Estimated by a model fitted to DFT

{"compound": "monoclinic HfO2", "space_group": "P2_1/c, No. 14", "system": "P-F pair (P(Hf)–F(i))", "method": "ML-estimated HSE06", "Eb (energy cost of separating the pair) for (P(Hf)–F(i)) (q = +1) from P(Hf) (q = +1) + F(i) (q = 0) [eV]": 0.58}
{"compound": "wurtzite GaN", "space_group": "P63mc", "system": "Te on N's site next to interstitial F", "method": "estimated HSE06", "Eb (energy cost of separating the pair) for (Te(N)–F(i)) (q = +2) from Te(N) (q = +1) + F(i) (q = +1) [eV]": 0.83}
{"compound": "4H-SiC", "system": "S-Te pair (SC–TeC)", "method": "ML-estimated HSE06", "Eb (energy cost of separating the pair) for neutral pair from neutral constituents [eV]": 0.2}
{"compound": "diamond cubic Si", "space_group": "Fd-3m", "system": "Ag on Si's site next to interstitial F", "method": "estimated HSE06", "Eb (energy cost of separating the pair) for (Ag(Si)–F(i)) (q = 0) from Ag(Si) (q = -1) + F(i) (q = +1) [eV]": 1.11}
{"compound": "theta-Al2O3", "system": "Ag-Be pair (Ag(Al)–Be(i))", "method": "ML-HSE06", "Eb (energy cost of separating the pair) for (Ag(Al)–Be(i)) (q = -2) from Ag(Al) (q = -2) + Be(i) (q = 0) [eV]": 0.77}
{"compound": "AlN", "system": "Fe-Ti pair (FeAl–TiAl)", "method": "ML-predicted HSE06", "Eb (energy cost of separating the pair) for Fermi level at the valence band maximum [eV]": -0.37}